Machine-learning estimates, not calculations

formula; symmetry; system; functional; remark; transition level for +3/+1 relative to the VBM [eV]
InGaZnO4; P2/m; complex of a S atom occupying an O site and substitutional Ti on the Ga sublattice, an ordered alloy; estimated HSE06; shallow levels aren't counted; 0.8